Estimates, from a fitted model

Columns: ML-estimated transverse sound velocity [km s⁻¹]; ML-estimated bulk modulus [gigapascals]
PtCs6Se3I22: 1.08 11.9
F2: 1.38 4.01
Sc2ZnO4: 4.26 173
SnMgP2: 2.86 63
In2Sr3P4 (C2/c, no. 15): 2.64 51
Ag2O0.95Se0.05: 1.06 77
Cu3C: 2.66 139
Ni2TiCdSb2: 2.46 99